Estimated by a model fitted to DFT

Compound	Theory	Remark	W$_{sep}$ [J/m^2]
R-3m RbDyO2(10-11) on P-4m2 AlGaAs2(100) [zincblende (110)]	estimated r2SCAN+rVV10	-	1.13
cementite-type Cr$_{3}$C(011) on tetragonal CaMoO$_{4}$(001)	estimated r2SCAN+rVV10	this method failed a lab check: work of separation	2.17